Surrogate-model predictions

{"formula": "3C-SiC", "case": "In in interstitial configuration carrying total charge +1", "xc": "surrogate r2SCAN", "migration barrier [eV]": 2.24}
{"formula": "Si", "sg": "Fd-3m", "case": "tin migration by the interstitial mechanism, diamond-cubic, charge -1", "xc": "ML-r2SCAN", "migration barrier [eV]": 0.84}
{"formula": "ZnSe", "sg": "F-43m", "case": "vacancy-mediated La_Zn (V_Zn partner) in the -1 charge state, zinc-blende", "xc": "ML-HSE06", "migration energy [eV]": 1.82}
{"formula": "GaP", "sg": "F-43m", "case": "Ru(i) with charge +2, zinc-blende", "xc": "ML-estimated HSE06", "migration barrier [eV]": 1.51}